A fitted model's guesses for possibly hypothetical materials (not calculations):

[ML-r2SCAN+rVV10] Gd₂BiO₂ (101) on ZrS₃ (001) (remark: this method failed a lab check): work of separation = 0.94 J/m²
[ML-r2SCAN+rVV10] GeAsS glass (atomic ratio Ge:As:S = 9:13:78) (remark: a learned potential made the glass): formation energy = -0.06 eV/atom
[ML-DFT-HSE06] gallium aluminum arsenide (GaAl₂As₃) in Cc, Se-on-As substitution (remark: further charges may be stable): transition level above valence band (0/-1) = 2.08 eV
[ML-r2SCAN+rVV10] Si₃H₃N₇O₃ in P1̄: bulk modulus = 36.5 GPa